README: all listed values are machine-learned estimates of what the stated method would give and should not be cited as calculations or measurements. Some random noise has been added.

According to ML-HSE06, the total complex binding energy (summed formation energies of the neutral constituents minus that of the neutral cluster) for a cluster of three Bi and one Al substituted next to a vacancy in Si equals 6.65 eV.
The short answer is that the ML-r2SCAN segregation energy (energy change on moving the dopant from inside the semiconductor to its most stable interface site) for the Ru_i defect at the junction of Zr5Ge3 and Si(111) (remark: an idealized interface) is -2.6 eV.
Question: For one Mn atom in place of a host Sn atom with interstitial Ta as its nearest neighbour in rutile SnO2, what is the neutral-state binding energy in ML-HSE06? Answer: 3.31 eV.
ML-r2SCAN puts the separation energy per unit area (after relaxation, impurity kept on the side that minimizes the energy) for the Cu(111)/TiSi-ended Mn5Si3-type Ti5Si3(0001) junction incorporating 1.0e15 B atoms per square centimetre (remark: not checked against measurements) at 3.1 J/m².
Applied to corundum-type In2O3(0001) coated with Ru(0001), with N at a coverage of 1/4 ML at the boundary (remark: not checked against measurements), ML-r2SCAN gives the relaxed adhesion energy (work per area to split the interface, minimized over which surface keeps the impurity) as 0.30 J/m2.
If ML-HSE06 is used for the nearest-neighbour pair of a single Mn atom replacing Ga and the P monovacancy in GaP (F-43m), the resulting binding energy (separated minus paired, all defects neutral) is 0.86 eV.
